Surrogate-model predictions

Task: estimate the ML-estimated HSE06 hybrid DFT result for the Ga_Ge–F_Ge complex in diamond-cubic Ge [Fd-3m, cubic] (remark: shallow levels aren't counted).
Answer: (+/0) level relative to the valence band maximum 0.39 eV